Estimates, from a fitted model

Columns: ML-estimated band gap E_g [eV]; ML-estimated enthalpy of formation ΔH_f [eV/atom]; ML-estimated Debye temperature [K]; ML-estimated melting point [K]; ML-estimated Knoop hardness [GPa]
NaInS$_{1.12}$Se$_{0.88}$ 2.6, -1.03, 260, 1164, 1.37
Na2.94Li0.06VS4 2.1, -1.16, 246, 943, 1.28
GaP$_{0.8}$Sb$_{0.2}$ 1.8, -0.43, 389, 1407, 7.8
Cl$_3$La$_{0.995}$Nd$_{0.005}$ (Cmcm, No. 63) 6.8, -2.80, 241, 1105, 1.02
NaIn$_{0.88}$Fe$_{0.12}$O$_2$ 2.9, -1.88, 446, 1679, 4.14
Zn0.993Mg0.007Te 2.3, -0.61, 224, 1502, 1.15
K$_3$Sb$_3$B$_2$O$_{12}$ (P$\bar{6}$2m, No. 189) 3.8, -2.07, 433, 1452, 5.9
Cs$_2$Ge$_2$Zn$_3$S$_8$ 3.5, -1.00, 223, 1156, 2.49
K$_2$TeS$_2$ (Cmc2$_1$, No. 36) 1.9, -0.93, 205, 726, 1.06
Ba$_2$Co$_2$S$_5$ 0.79, -1.33, 280, 1476, 2.92
Gd$_{1.94}$Eu$_{0.06}$O$_3$ 5.4, -3.79, 373, 2482, 8.0
Si$_{0.96}$Sn$_{0.04}$ 1.0, -0.02, 570, 1452, 9.1
Fe$_4$SiSe$_3$ (I4/mmm, No. 139) 0.78, -0.34, 253, 1245, 4.01
Pr$_3$NbO$_7$ 3.6, -3.53, 415, 2257, 7.1
Fe7P6Cl4O24 2.3, -2.04, 437, 1124, 5.9
Fe$_{1.98}$Ga$_{0.02}$O$_3$ (R$\bar{3}$c, No. 167) 2.2, -1.72, 585, 1774, 8.4